Approximate values from a learned model for materials that may not exist (not first-principles results):

## CaPd₃B [#221], (310) surface plane
an ML model of the study of adsorption in HSE06 (starting from r²SCAN's structures) results
energy of adsorption of CH₃ from the Heyd–Scuseria–Ernzerhof (HSE06) functional: 0.34 eV

## RuZn3 on SiGe(001)
ML-r²SCAN with HSE06 band edges results
remark: this method failed a lab check
Schottky barrier to the conduction band: 0.67 eV